# ML estimates for known or invented materials (not simulated directly)

| Crystal | Method | Remark | Energy of formation [eV per atom] |
|---|---|---|---|
| As19Ge21Si26Te34 glass | ML-r²SCAN+rVV10 | a learned potential made the glass | 0.07 |
| amorphous Y32Te50Se18 | ML-r²SCAN+rVV10 | a learned potential made the glass | -1.07 |
| Al0.48Zr0.31Hf0.21O1.76 glass | ML-r²SCAN+rVV10 | a learned potential made the glass | -3.48 |
| Ta0.51Al0.25B0.24OxNy glass (N/(N+O) = 0.3) | ML-r²SCAN+rVV10 | a learned potential made the glass | -2.36 |
| Si–C–H glass (49 at.% Si, 36 at.% C and 15 at.% H, ρ = 2.222 g/cm³) | ML-r²SCAN+rVV10 | a learned potential made the glass | 0.22 |
| amorphous Al45Nb27La14Y14 oxide | ML-r²SCAN+rVV10 | a learned potential made the glass | -3.31 |
| amorphous Al57Ni36B7 oxide | ML-r²SCAN+rVV10 | a learned potential made the glass | -2.70 |
| amorphous Ga28Ag32Te40 | ML-r²SCAN+rVV10 | a learned potential made the glass | -0.13 |
| As6Se17Te77 glass | ML-r²SCAN+rVV10 | a learned potential made the glass | 0.11 |
| La0.53Hf0.29Y0.18O1.645 glass | ML-r²SCAN+rVV10 | a learned potential made the glass | -3.76 |
| Hf0.38Zr0.31Si0.31O2 glass | ML-r²SCAN+rVV10 | a learned potential made the glass | -3.44 |
| amorphous Ge34Ti33Ni18Nb15 oxide | ML-r²SCAN+rVV10 | a learned potential made the glass | -2.45 |